ML-DFT-r2SCAN predicts that Mn3Ca2O8 (C2/m) has a bulk modulus B of 148 GPa.
ML-DFT-r2SCAN predicts that CoErSi2 (Cmcm) has a plasma frequency ωp of 4.89 eV.
ML-HSE06+SOC predicts that an In0.375Ga0.625As0.375P0.625/In0.6875Ga0.3125As0.1875P0.8125 heterostructure on InAs(110) (remark: this method failed a lab check) has a conduction band offset ΔEc (positive if lower in In0.375Ga0.625As0.375P0.625) of 0.08 eV.
ML-DFT-r2SCAN predicts that MgLa12Ge5 (Immm) has a plasma frequency ωp of 1.44 eV.
ML-r2SCAN+D3 gives a-Ge–Sb–Te–Se (17 at.% Ge, 35 at.% Sb, 11 at.% Te and 37 at.% Se) (remark: a learned potential made the glass) a per-atom formation energy of -0.07 eV/atom.
ML-DFT-r2SCAN gives the interface between GaZn and ZrO2, interfacial oxygen 2 nm⁻² (remark: a learned potential made the glass; this method failed a lab check) an EWF of 4.17 eV.
ML-DFT-HSE06 gives PtCoTlO4 (110) (Imma) (from the bulk band edges) an E_vac − E_VBM of 5.54 eV.
ML-r2SCAN with hybrid band edges predicts that amorphous Al0.7Er0.3O1.5 on GaN (remark: a learned potential made the glass; this method failed a lab check; 4f levels left out) has a conduction band discontinuity (Al0.7Er0.3O1.5 relative to GaN) of 2.17 eV.
ML-optB86b-vdW gives Zn4ZrGe3O12 (Pca2_1) a heat of formation of -1.96 eV/atom.
ML-r2SCAN+rVV10 with HSE06 band edges predicts that Cu3Au(111) on a Mg2SiO4(100) (olivine type) substrate has an electron Schottky barrier of 3.68 eV.
ML-DFT-r2SCAN gives Ti8C4P3 (C2/m) a room-temperature resistivity of 35.5 μΩ·cm.
ML-DFT-r2SCAN gives the interface between crystalline Mo3NbN4 and Al2O3 (remark: a learned potential made the glass) an unrelaxed work of separation of 1.53 J m⁻².
ML-DFT-r2SCAN gives Au6CP2 (C2/m) a bulk modulus B of 101 GPa.
ML-DFT-HSE06 gives Ag3K2S2I (R-3m) a predicted VBM–CBM gap of 2.63 eV.
ML-r2SCAN+U gives CoCuBiLaO6 (Pc) a predicted VBM–CBM gap of 0.46 eV.
ML-DFT-r2SCAN predicts that Mn2TiC2 (10-11) (P-3m1) has a surface energy of 1.78 J m⁻².
ML-DFT-HSE06 gives Ho4O7BCl (P2_1/c) (remark: without LO-TO splitting) an ω_max(Γ) of 1229 1/cm.
ML-RPBE gives In6NiRh (001) (Cmmm) an adsorption energy of atomic sulfur at the GGA-RPBE level of -0.67 eV.
ML-DFT-HSE06 predicts that MgGeS3 (001) (P2_1/c) (from the bulk band edges) has an E_vac − E_VBM of 7.08 eV.
ML-DFT-r2SCAN gives SnMn2Te4 (100) (Pnma) an E_vac − EF of 5.17 eV.
ML-HSE06+SOC gives an Al0.125Ga0.875As0.625P0.375/ZnS1−xSex (x = 0.5625) heterostructure on GaAs(110) (remark: this method failed a lab check) a valence band offset ΔEv (positive if lower in ZnS0.4375Se0.5625) of 0.96 eV.
ML-DFT-r2SCAN gives AsTi2Pt2 (I4/mmm) a shear modulus of elasticity of 55 GPa.
ML-r2SCAN+rVV10 predicts that a-TaSiZrOx (Ta:Si:Zr = 54:29:17) (remark: a learned potential made the glass) has a density ρ of 5.70 g/cm³.
ML-DFT-r2SCAN predicts that Co3NaSe3 (P6_3/m) has an effective hole mass of 2.57 m_0.